Surrogate-model predictions

A H_i interstitial beside interstitial Cu in zinc-blende GaAs was studied in surrogate HSE06 (remark: shallow levels aren't counted), where its ε(+2/0) measured down from the conduction band edge equals 0.98 eV.